Estimates for ideal, clean interfaces

[ML-estimated r2SCAN+rVV10] CuPd(110) on ZrN(110) (rock salt structure) (remark: this method has passed no lab check, and failed one on pairs that react): work of separation (WoS) = 3.36 J/m2